Output of a DFT surrogate for real and hypothetical materials

According to ML-HSE06, SrLa3NbNi2S7 [#147] has an estimated bandgap of 0.61 eV.